Machine-learning estimates, not calculations

NaInS2 (10-14) (R-3m)/BaB2Se6 (001) (Cmce); ML-r2SCAN+rVV10; interfacial work of separation: 0.29 J/m^2
Pb (111) (Fm-3m)/W (111) (Pm-3n); ML-r2SCAN+rVV10; interfacial work of separation: 3.15 J/m^2
P-3m1 HfTe2(0001) on I4/mcm Co2B(101); ML-r2SCAN+rVV10; interfacial work of separation: 1.02 J/m^2
TaGe2 (0001) (P6_222)/NdSe (100) (Fm-3m); ML-r2SCAN+rVV10; interfacial work of separation: 1.8 J/m^2
MoP2 (111) (Cmc2_1)/Co (111) (Fm-3m); ML-r2SCAN+rVV10; interfacial work of separation: 3.53 J/m^2
Fm-3m Au(110) on P4/nmm LaOBr(001); ML-r2SCAN+rVV10 (remark: this method failed a lab check: work of separation); interfacial work of separation: 0.45 J/m^2
Cu3Au (100) (Pm-3m)/ErMg (111) (Pm-3m); ML-r2SCAN+rVV10; interfacial work of separation: 3.12 J/m^2
Ti3AlC (111) (Pm-3m)/V3Ge (111) (Pm-3n); ML-r2SCAN+rVV10; interfacial work of separation: 4.56 J/m^2
Ti5Te4 (100) (I4/m)/Be (0001) (P6_3/mmc); ML-r2SCAN+rVV10; interfacial work of separation: 0.6 J/m^2
Sr2NI (10-11) (R-3m)/Sb2S3 (101) (Pnma); ML-r2SCAN+rVV10; interfacial work of separation: 0.52 J/m^2
Rh (111) (Fm-3m)/SrSb2O6 (10-11) (P-31m); ML-r2SCAN+rVV10 (remark: this method failed a lab check: work of separation); interfacial work of separation: 1.61 J/m^2
SrNbO3 (010) (Pnma)/MnPd (001) (P4/mmm); ML-r2SCAN+rVV10; interfacial work of separation: 3.08 J/m^2
Pm-3m TbZn(110) on P63/mmc Ti3Al(0001); ML-r2SCAN+rVV10; interfacial work of separation: 2.96 J/m^2
Os (10-11) (P6_3/mmc)/TaB2 (10-11) (P6/mmm); ML-r2SCAN+rVV10; interfacial work of separation: 4.64 J/m^2
Cd (0001) (P6_3/mmc)/ZnRh2O4 (111) (Fd-3m); ML-r2SCAN+rVV10 (remark: this method failed a lab check: work of separation); interfacial work of separation: 1.86 J/m^2
ScGe (010) (Cmcm)/SrZnF4 (001) (I4_1/a); ML-r2SCAN+rVV10 (remark: this method failed a lab check: work of separation); interfacial work of separation: 1.19 J/m^2
LaNi2 (110) (Fd-3m)/LiPb (11-20) (R-3m); ML-r2SCAN+rVV10; interfacial work of separation: 1.62 J/m^2
Im-3m Ta(110) on Pm-3m Ni3Si(100); ML-r2SCAN+rVV10; interfacial work of separation: 5.73 J/m^2
Im-3m Li(110) on Ibam V6Si5(010); ML-r2SCAN+rVV10; interfacial work of separation: 2.08 J/m^2
Hf3Si2 (100) (P4/mbm)/ZnP2 (001) (P4_32_12); ML-r2SCAN+rVV10 (remark: this method failed a lab check: work of separation); interfacial work of separation: 2.56 J/m^2
P6/mmm LaZn5(11-21) on Pnma Sr2Ge(100); ML-r2SCAN+rVV10 (remark: this method failed a lab check: work of separation); interfacial work of separation: 1.29 J/m^2
IrO2 (110) (P4_2/mnm)/NiB (010) (Cmcm); ML-r2SCAN+rVV10; interfacial work of separation: 1.97 J/m^2
P63mc ZnO(11-20) on P21/m ZrS3(001); ML-r2SCAN+rVV10; interfacial work of separation: 0.37 J/m^2
Fm-3m Cu(111) on Pm-3m MgAu(100); ML-r2SCAN+rVV10; interfacial work of separation: 2.6 J/m^2
Nb3Te (111) (Pm-3n)/TiTe2 (0001) (P-3m1); ML-r2SCAN+rVV10; interfacial work of separation: 1.88 J/m^2
Pm-3m HfRu(110) on Fm-3m Co2MnGa(110); ML-r2SCAN+rVV10; interfacial work of separation: 4.43 J/m^2
P63/m Nb3Se4(10-10) on Fd-3m LaNi2(110); ML-r2SCAN+rVV10; interfacial work of separation: 2.15 J/m^2
MoP (0001) (P-6m2)/YB2 (10-10) (P6/mmm); ML-r2SCAN+rVV10; interfacial work of separation: 6.55 J/m^2
SnSe (100) (Pnma)/Lu2SiO5 (20-1) (C2/c); ML-r2SCAN+rVV10; interfacial work of separation: 0.53 J/m^2
IrSi (101) (Pnma)/Al (111) (Fm-3m); ML-r2SCAN+rVV10; interfacial work of separation: 2.71 J/m^2
Yb (100) (Fm-3m)/Sn (100) (I4_1/amd); ML-r2SCAN+rVV10; interfacial work of separation: 1.85 J/m^2
P4/nmm PaAs2(001) on R-3m LaCuO2(01-12); ML-r2SCAN+rVV10 (remark: this method failed a lab check: work of separation); interfacial work of separation: 1.53 J/m^2